formula	symmetry	system	functional	WF [eV]
ZnY2Sb4	#115	(1 1 1) face	ML-r2SCAN	4.32
Ag6CaLi3	#11	(0 1 0) face	ML-r2SCAN	3.46
Ga4Zr3Y	#186	(10-10) face	ML-r2SCAN	3.61
SnIn2O	#166	(10-14) face	ML-r2SCAN+rVV10	4.11
PbPdMg	#216	(1 1 0) face	ML-r2SCAN	4.10
Nb2CuO4	#59	(0 1 0) face	ML-r2SCAN	4.78
Al7Pt4La3	#12	(3 1 -1) face	ML-r2SCAN	3.56
CuPdTi	#194	(0001) face	ML-r2SCAN	4.04
Nb7B2	#59	(1 1 0) face	ML-r2SCAN	3.87
Al2Sn2Mn	#139	(1 1 0) face	ML-r2SCAN	4.26
GaFe14Si	#123	(1 1 0) face	ML-r2SCAN	4.51
PdNiTi2	#25	(1 0 1) face	ML-r2SCAN	3.99
Pd2InZn2Nb2	#115	(1 0 0) face	ML-r2SCAN	4.40
Mo4Ce3La9As15N5	#99	(2 1 0) face	ML-r2SCAN+rVV10	3.62
PtMnC	#62	(0 0 1) face	ML-r2SCAN	4.71
NaCa2C6S2	P21/m	(001) surface	ML-r2SCAN	2.98